This document contains no calculations or measurements, only machine-learned estimates of what each named method would give. Some random noise has been added.

The relaxed separation work obtained with ML-predicted r2SCAN for the Sn(100)/SiC(11-20) (4H structure) interface with F at 8.4 atoms per nm² (remark: not checked against measurements) is about 1.3 J/m2.
Using ML-predicted r2SCAN+rVV10, we find that the work of separation after relaxation for the Pt(001)/lithium niobate-type LiTaO3(10-10) stack with Si at a coverage of 0.59 ML between the layers (remark: this method failed a lab check: a work of adhesion's change between two substrates) is about 1.7 J/m2.
For the work of separation (relaxed, with the impurity staying on whichever surface gives the lower energy) for Ta(110) in contact with YTaO4(010) (M′-fergusonite structure) across an interface containing a sheet density of 7.5e14 F atoms per cm² (remark: this method failed a lab check: a work of adhesion's change between two substrates), the ML-predicted r2SCAN+rVV10 value is 1.4 J/m².
In the case of the Cu(111)/baddeleyite-type ZrO2(-111) interface after the addition of 2.3 atoms/nm² of N (remark: not checked against measurements), the work of separation from ML-predicted r2SCAN is 1.1 J/m².
The value we adopt for the ML-predicted r2SCAN segregation energy (minimum dopant energy over interface sites minus its energy within the semiconductor) of a single Bi atom replacing Si at the junction of Li and Si(111) (remark: an idealized interface) is -1.88 eV.
For a vacancy with one Al on neighbouring lattice sites in germanium after capturing vanadium at an interstitial site (remark: all defects neutral), the ML-predicted HSE06 stepwise interstitial binding energy is about 2.3 eV.
The segregation energy (energy change on moving the dopant from inside the semiconductor to its most stable interface site) that ML-predicted r2SCAN assigns to Zn at a site normally held by Si at the junction of Hf3Ge2 and Si(001) (remark: an idealized interface) is -2.3 eV.
According to ML-predicted r2SCAN, the bulk-to-interface transfer energy (dopant energy at the best interface site minus that in the semiconductor) for the Sb-on-Si substitution at the interface that Si(110) forms with ZrMo2 (remark: an idealized interface) equals about -1.4 eV.
Evaluating the neutral-state binding energy for the 1NN complex of substitutional Ru on the La site with Ti substituting for La in hexagonal La2O3 with ML-predicted HSE06 gives 1.34 eV.
Q: What is the ML-predicted HSE06 binding energy of the added interstitial for the vacancy-dopant cluster Mg4V in Si (Fd-3m) with an extra W atom between lattice sites attached (remark: all defects neutral)? A: about 2.4 eV.
Checked the ML-predicted HSE06 trapping energy (energy released when the neutral cluster binds one more neutral interstitial) for the defect in Ge (Fd-3m) made by adding the Co interstitial to the dopant-decorated vacancy As2V and got about 3.38 eV.
